{"compound": "orthorhombic lanthanum indate (110)/cubic germanium(111)", "method": "ML-r²SCAN+rVV10", "remark": "this method failed a lab check", "separation work [J m-2]": 1.57}